Machine-learning estimates (not simulated directly).

[ML-r2SCAN meta-GGA] La5Si2As (space group I4/mcm): plasma frequency = 1.9 eV
[ML-r2SCAN meta-GGA] Ta2WSn (space group P4/nmm, tetragonal): plasma frequency = 3.6 eV
[ML-r2SCAN meta-GGA] Y2Ta3Mo (space group R-3m, rhombohedral): plasma frequency = 3.8 eV
[ML-r2SCAN meta-GGA] Ti3NbB4 (space group Amm2, orthorhombic): plasma frequency = 4.4 eV